These calculated values have been blurred a little, so none is exact

When the nearest-neighbour pair of a single C atom replacing Si and a vacancy on the O sublattice in α-quartz SiO2 is calculated with approximate HSE06 (remark: C_Si–v_O(+2) may not be converged), the stabilization energy of the pair in C_Si(0) + v_O(+2) → C_Si–v_O(+2) is 3.38 eV.

When the first-neighbour pair formed by W substituting for Hf and Ba substituting for Hf in monoclinic HfO2 [P21/c] is calculated with approximate HSE06 (remark: the host may rearrange around Ba_Hf(0)), the neutral complex dissociation energy is 4.61 eV.

When Si on Zn's site next to interstitial H in wurtzite ZnO is calculated with approximate HSE06, the pair binding energy for a Fermi level at the valence band's top is -0.94 eV.

We ran approximate HSE06 on the first-neighbour pair formed by Al on the Si sublattice and a vacancy on the O sublattice in zircon-type HfSiO4 and found that its fixed-charge binding energy for Al_Si(-1) + v_O(-1) → Al_Si–v_O(-2) is -0.7 eV.

We ran approximate HSE06 on Zn at a Cu site beside a Cl atom occupying an O site in Cu2O [Pn-3m] and found that its binding energy (positive if they attract) (Cl_O(+1) + Zn_Cu(0) → Cl_O–Zn_Cu(+1)) is 0.48 eV.

When a boron atom occupying a gallium site next to manganese in place of one gallium atom in wurtzite GaN is calculated with approximate HSE06, the binding energy evaluated at the valence band's top is 0.23 eV.

When a complex of S in place of one As atom and a V_Ga vacancy in zinc-blende GaAs is calculated with approximate HSE06 (remark: v_Ga can rearrange into a lower defect), the binding energy for S_As(+1) + v_Ga(-3) → S_As–v_Ga(-2) is 1.38 eV.

We ran approximate HSE06 on a complex of a Ga_Si substitution and tin replacing a silicon atom in silicon (remark: Ga_Si–Sn_Si(+1) may not be converged) and found that its charge-conserving binding energy for Ga_Si(-1) + Sn_Si(0) + 2 h⁺ → Ga_Si–Sn_Si(+1) is 0.01 eV.

We ran approximate HSE06 on a Li_Zn substitution paired with Li at a Zn site in InGaZnO4 [P2/m] (an ordered alloy) and found that its binding energy (positive if they attract) (Li_Zn(-1) + Li_Zn(0) → Li_Zn–Li_Zn(-1)) is 0.32 eV.

When a complex of Hf substituting for Al and Hf substituting for Al in θ-Al2O3 is calculated with approximate HSE06, the binding energy (attraction positive) for Hf_Al(+1) + Hf_Al(+1) → Hf_Al–Hf_Al(+2) is -0.13 eV.

We ran approximate HSE06 on Si on Al's site next to a vacancy of N in wurtzite AlN and found that its energy lowering upon pairing, Si_Al(+1) + v_N(0) → Si_Al–v_N(+1) is 0 eV.

When Sc substituting for Si next to a vacancy on the Si site in 4H-SiC is calculated with approximate HSE06 (remark: Sc_Si–v_Si(0) can rearrange into a lower defect; the host may rearrange around Sc_Si–v_Si(0); Sc_Si–v_Si can rearrange into a lower defect; v_Si can rearrange into a lower defect), the reaction energy gain for Sc_Si(0) + v_Si(0) → Sc_Si–v_Si(0) is 0.56 eV.